Estimates, from a fitted model

# ML-estimated work function φ [eV]; ML-estimated volume per atom [Å³]; ML-estimated hardness [GPa]; ML-estimated shear modulus μ [GPa]
La₀.₃Ba₀.₇B₆: 2.67 10.9 28.6 138